Rough figures, taken from calculations and perturbed at random

With approximate HSE06 hybrid DFT, we obtain for C-site N next to Si-site As (N_C–As_Si) in 4H-silicon carbide (P6_3mc) a (2+/+) defect level above the top of the valence band of 1.76 eV.
Calculations on an O vacancy next to O-site N (V_O–N_O) in m-hafnium oxide with approximate HSE06 hybrid DFT (remark: at or just beyond a band edge in HSE06) yield a (2-/3-) defect level above the top of the valence band of 5.85 eV.
Calculations on N on O's site next to N on O's site in monoclinic ZrO2 (P21/c) with approximate HSE06 hybrid DFT yield a (+/2-) defect level above the top of the valence band of 3.11 eV.
Calculations on P on Ge's site next to a vacancy of Ge in α-quartz GeO2 (P3121) with approximate HSE06 hybrid DFT (remark: the host may rearrange around P_Ge–v_Ge(0); P_Ge–v_Ge can rearrange into a lower defect) yield a (0/-) defect level above the top of the valence band of 3.84 eV.